Q: What does ML-DFT-r2SCAN give for a film of Mo₃Sb on a-SiO₂ (remark: a learned potential made the glass; this method failed a lab check)?
A: The Φm,eff is 4.29 eV.

Task: estimate the ML-DFT-r2SCAN result for IrTi on amorphous HfSiO4 (remark: a learned potential made the glass; this method failed a lab check).
Answer: Φm,eff 4.17 eV

Q: What does ML-DFT-r2SCAN give for FePt on amorphous SiO2 (remark: a learned potential made the glass; this method failed a lab check)?
A: The Φm,eff is 4.73 eV.

Q: What does ML-DFT-r2SCAN give for a film of CdPt on a-ZrO₂ (remark: a learned potential made the glass; this method failed a lab check)?
A: The Φm,eff is 4.28 eV.

Q: What does ML-DFT-r2SCAN give for Ru3Al on amorphous SiO2 (remark: a learned potential made the glass; this method failed a lab check)?
A: The Φm,eff is 4.34 eV.

Q: What does ML-DFT-r2SCAN give for a film of crystalline Ag₃Nb on a-Al₂O₃ (remark: a learned potential made the glass; this method failed a lab check)?
A: The Φm,eff is 4.18 eV.

Task: estimate the ML-DFT-r2SCAN result for a film of largely disordered ScSr on a-ZrO₂ (remark: a learned potential made the glass; this method failed a lab check).
Answer: Φm,eff 3.47 eV

Task: estimate the ML-DFT-r2SCAN result for a film of Ta₃Sc on a-HfO₂, with 4.5 O/nm² at the interface (remark: a learned potential made the glass; this method failed a lab check).
Answer: Φm,eff 3.59 eV

Q: What does ML-DFT-r2SCAN give for Mo3Pb on amorphous HfO2 (remark: a learned potential made the glass; this method failed a lab check)?
A: The Φm,eff is 4.11 eV.

Q: What does ML-DFT-r2SCAN give for a film of Fe on a-HfO₂ (remark: a learned potential made the glass; this method failed a lab check)?
A: The Φm,eff is 4.17 eV.

Task: estimate the ML-DFT-r2SCAN result for a film of largely disordered PbRu on a-ZrO₂ (remark: a learned potential made the glass; this method failed a lab check).
Answer: Φm,eff 4.19 eV

Q: What does ML-DFT-r2SCAN give for Au3Hf on amorphous Al2O3 with 7 O/nm² between them (remark: a learned potential made the glass; this method failed a lab check)?
A: The Φm,eff is 5.25 eV.

Q: What does ML-DFT-r2SCAN give for Pt3Bi on amorphous ZrO2 (remark: a learned potential made the glass; this method failed a lab check)?
A: The Φm,eff is 4.58 eV.

Q: What does ML-DFT-r2SCAN give for a film of AlBa on a-ZrO₂ (remark: a learned potential made the glass; this method failed a lab check)?
A: The Φm,eff is 3.56 eV.

Task: estimate the ML-DFT-r2SCAN result for a film of RhY on a-HfO₂ (remark: a learned potential made the glass; this method failed a lab check).
Answer: Φm,eff 3.46 eV

Task: estimate the ML-DFT-r2SCAN result for a film of Zn₃Zr on a-Al₂O₃ (remark: a learned potential made the glass; this method failed a lab check).
Answer: Φm,eff 3.78 eV